Surrogate-model predictions

ML-estimated HSE06 gives the Se_C substitutional defect and one Li atom in an interstitial position on neighbouring sites in diamond (remark: shallow levels aren't counted) a depth of the +1/0 level below the CBM of 1.45 eV. surrogate HSE06 gives the S_O-Ni_i complex in β-Ga2O3 (space group C2/m) (remark: shallow levels aren't counted) a charge transition level (+1/0) below the conduction band minimum of 0.94 eV. ML-estimated HSE06 gives substitutional Zn on the Zr site paired with a single Hf atom replacing Si at nearest-neighbour distance in zircon, ZrSiO4 (remark: shallow levels aren't counted) a -1/-2 transition level relative to the CBM (downward) of 5.08 eV. ML-HSE06 gives the Ag-on-Ga substitution in the first coordination shell of La at a site normally held by Ga in wurtzite GaN (remark: shallow levels aren't counted) a 0/-1 level below the conduction band minimum of 2.21 eV.